Estimates from a network trained on simulations for real and hypothetical materials (not calculations).

With ML-r2SCAN, we obtain for SrPdGa₁₁ in C2/m, No. 12 a maximum ρλ over the transport axes of 17.4 ×10⁻¹⁶ Ω m².
Calculations on TiPt₆In in P4/mmm, No. 123 with ML-r2SCAN yield a maximum ρλ over the transport axes of 18.8 ×10⁻¹⁶ Ω m².
Calculations on Mg₂Au₆Sn in C2/m, No. 12 with ML-r2SCAN yield a maximum ρλ over the transport axes of 15.7 ×10⁻¹⁶ Ω m².
Calculations on La₆CO₂N₂ in C2/m, No. 12 with ML-r2SCAN yield a maximum ρλ over the transport axes of 24.4 ×10⁻¹⁶ Ω m².
Calculations on ScPtSi₃ in P2/m, No. 10 with ML-r2SCAN yield a maximum ρλ over the transport axes of 52 ×10⁻¹⁶ Ω m².
With ML-r2SCAN, we obtain for BaTi₃ in P6/mmm, No. 191 a maximum ρλ over the transport axes of 42.4 ×10⁻¹⁶ Ω m².
With ML-r2SCAN+rVV10, we obtain for Sr₂EuSn₆As₆ in R3̄m, No. 166 a maximum ρλ over the transport axes of 242 ×10⁻¹⁶ Ω m².
Calculations on ZrTaCo₂Cu₂Pd₁₈ in P4/mmm, No. 123 with ML-r2SCAN yield a maximum ρλ over the transport axes of 22.1 ×10⁻¹⁶ Ω m².
With ML-r2SCAN, we obtain for Zn2Zr8In in C2/m a maximum ρλ over the transport axes of 28.8 ×10⁻¹⁶ Ω m².
Calculations on Ir2NiCo9 in P4/mmm with ML-r2SCAN yield a maximum ρλ over the transport axes of 10.5 ×10⁻¹⁶ Ω m².
Calculations on CaCoAu in Cmcm, No. 63 with ML-r2SCAN yield a maximum ρλ over the transport axes of 43.0 ×10⁻¹⁶ Ω m².
With ML-r2SCAN, we obtain for LaY₂Sc₂ in P4/mbm, No. 127 a maximum ρλ over the transport axes of 27.8 ×10⁻¹⁶ Ω m².